Surrogate-model predictions

{"compound": "θ-Al2O3", "space_group": "C2/m", "system": "single Ga atom replacing Al and La substituting for Al on neighbouring sites", "method": "ML-estimated HSE06", "remark": "shallow levels aren't counted", "thermodynamic charge transition level (+1/0) from the valence band [eV]": 0.63}
{"compound": "SiC", "space_group": "P63mc", "system": "Cr atom at an interstitial site [+2], 4H", "method": "surrogate r2SCAN", "migration barrier [eV]": 3.25}
{"compound": "monoclinic HfO2", "space_group": "P21/c", "system": "complex of Fe replacing a Hf atom and Sc substituting for Hf", "method": "estimated HSE06", "fixed-charge binding energy for Fe_Hf(0) + Sc_Hf(-1) → Fe_Hf–Sc_Hf(-1) [eV]": 0.14}
{"compound": "diamond cubic Si", "system": "Au at a site normally held by Si directly beside one Pd atom in place of a host Si atom", "method": "surrogate HSE06", "pair binding energy (Au_Si(0) + Pd_Si(+1) → Au_Si–Pd_Si(+1)) [eV]": 1.48}
{"compound": "monoclinic ZrO2", "system": "substitutional B on the Zr site directly beside one La atom in place of a host Zr atom", "method": "ML-HSE06", "fixed-charge binding energy for B_Zr(0) + La_Zr(-1) → B_Zr–La_Zr(-1) [eV]": 1.14}
{"compound": "α-quartz SiO2", "system": "Mg_Si-Re_Si complex", "method": "ML-predicted HSE06", "E_B (neutral) [eV]": 4.91}